Machine-learning estimates, not calculations

Crystal	Method	Remark	Work of separation [J/m²]
Ni (111)–BaO-terminated BaZrO3 (001) interface	ML-estimated r2SCAN+rVV10	this method failed a lab check: a work of adhesion's change between two substrates	1.04
I4/mcm Zr2Si (211)/I4/mcm Hf2Si (211) stack	ML-estimated r2SCAN+rVV10	-	3.83
I4/mcm Ta2Si (101)/P-6m2 NbN (10-11) stack	ML-estimated r2SCAN+rVV10	-	4.32
Pnma GeSe(100) on P42/mnm MgF2(101)	ML-estimated r2SCAN+rVV10	-	0.3
P6_3/mcm Zr5Si3 (10-10)/Fd-3m La2Hf2O7 (110) stack	ML-estimated r2SCAN+rVV10	this method failed a lab check: work of separation	1.36
P4mm BaTiO3 (100)/I-42m Cu2HgSiTe4 (001) stack	ML-estimated r2SCAN+rVV10	-	0.8
Pm-3m TmIn3(111) on Pm-3m ScPt3(111)	ML-estimated r2SCAN+rVV10	-	3.03
Pbcn W2C (101)/P2_1/m MoTe2 (001) stack	ML-estimated r2SCAN+rVV10	-	2.02